Surrogate-model predictions

4H-SiC, Cr occupying one Si site directly beside interstitial H / ML-HSE06 (remark: shallow levels aren't counted) / thermodynamic charge transition level (+1/0) from the valence band 1.56 eV
polar orthorhombic HfO2, interstitial Li immediately neighbouring an extra Co atom between lattice sites / estimated HSE06 / stabilization energy of the pair in Co_i(-1) + Li_i(+1) → Co_i–Li_i(0) 0.5 eV
α-Al2O3, Cl on the O sublattice in the first coordination shell of a single W atom replacing Al / surrogate HSE06 (remark: shallow levels aren't counted) / E(+2/+1) − E_VBM 4.58 eV
ZrO2 [P42/nmc], Ge in interstitial configuration [0], tetragonal / surrogate r2SCAN / long-range migration barrier 1.29 eV
Hf0.5Zr0.5O2 in hafnia's polar orthorhombic form, with Hf and Zr in alternate (001) planes, complex of Zn substituting for Zr and a single La atom replacing Hf at nearest-neighbour separation / surrogate HSE06 / neutral complex dissociation energy 1.2 eV
SiO2 [P3221], Ag migration by the interstitial mechanism, α-quartz, charge +2 / ML-predicted HSE06 / migration energy 0.19 eV